Y₂MnCoPt₂Al₂ in P4̄m2, tetragonal by ML-r2SCAN → elastic constant (C11) 178 GPa
La₂PdAg in P2₁/m, monoclinic by ML-r2SCAN → elastic constant (C11) 71 GPa
RuB4 in Pmmn by ML-r2SCAN → elastic constant (C11) 568 GPa
Sc₄Y₂O₉ in P3̄c1, trigonal by ML-r2SCAN → elastic constant (C11) 306 GPa
ScCoGe in Pnma, orthorhombic by ML-r2SCAN → elastic constant (C11) 213 GPa
BaAg₂GeTe₃Se in P1, triclinic by ML-r2SCAN+rVV10 → elastic constant (C11) 48 GPa
YSb in Fm-3m by ML-r2SCAN+rVV10 → elastic constant (C11) 157 GPa
ZrPdNi in I4mm, tetragonal by ML-r2SCAN → elastic constant (C11) 186 GPa
Ca₃Au₂Zn₇ in R3̄m, rhombohedral by ML-r2SCAN → elastic constant (C11) 107 GPa
CdFe₂Se₄ in Fd3̄m, cubic by ML-r2SCAN → elastic constant (C11) 84 GPa
Cd₂Pt₃Rh₃ in Pmmm, orthorhombic by ML-r2SCAN → elastic constant (C11) 281 GPa
Ti6Rh16Si7 in Fm-3m by ML-r2SCAN → elastic constant (C11) 335 GPa
Ca₂Hf₃In₂SiGeMo₃ in P4̄3m, cubic by ML-r2SCAN → elastic constant (C11) 184 GPa
In₃P₂ in R3̄m, rhombohedral by ML-r2SCAN+rVV10 → elastic constant (C11) 103 GPa
NbSbW4Mo2 in P-4m2 by ML-r2SCAN → elastic constant (C11) 464 GPa
AgBi2Te3F in Cmmm by ML-r2SCAN → elastic constant (C11) 78 GPa
CaKF₅ in C2/c, monoclinic by ML-r2SCAN+U → elastic constant (C11) 79 GPa
Ti4MnIr5 in P4/mmm by ML-r2SCAN → elastic constant (C11) 344 GPa
Be₃In₄Ga₂Pt₂Au₄ in P4/nmm, tetragonal by ML-r2SCAN → elastic constant (C11) 158 GPa
Ca₂YRhS₆ in P2₁/c, monoclinic by ML-r2SCAN → elastic constant (C11) 113 GPa
MoB₂O₆ in P1̄, triclinic by ML-r2SCAN → elastic constant (C11) 125 GPa
TaSN in P2₁/c, monoclinic by ML-r2SCAN → elastic constant (C11) 265 GPa
In3Cu4Hf2 in C2/m by ML-r2SCAN → elastic constant (C11) 167 GPa
AgPoScO4 in P4/mmm by ML-r2SCAN → elastic constant (C11) 213 GPa
ThMn₂Si₂ in I4/mmm, tetragonal by ML-r2SCAN → elastic constant (C11) 207 GPa
SeIr₅ in Cc, monoclinic by ML-r2SCAN+rVV10 → elastic constant (C11) 428 GPa
Ba₄Sr₁₃Ca₁₄Zn₁₂ in I4cm, tetragonal by ML-r2SCAN → elastic constant (C11) 34 GPa
Pd₈Sc₁₇Si₄ in I4₁/a, tetragonal by ML-r2SCAN → elastic constant (C11) 145 GPa
CdS₂ in Pa3̄, cubic by ML-r2SCAN → elastic constant (C11) 103 GPa
La₄Cu₆Ge₃PPd₃ in Cmc2₁, orthorhombic by ML-r2SCAN → elastic constant (C11) 159 GPa
MnZn₄NiPoO₈ in Pma2, orthorhombic by ML-r2SCAN+U → elastic constant (C11) 194 GPa
BaLaB₁₂ in Fm3̄m, cubic by ML-r2SCAN → elastic constant (C11) 463 GPa